Estimates from a network trained on simulations for known or invented materials (not first-principles results).

At the ML-r2SCAN meta-GGA level, OsTiO4 [Cmcm] shows a Fröhlich coupling constant α for holes of 1.31.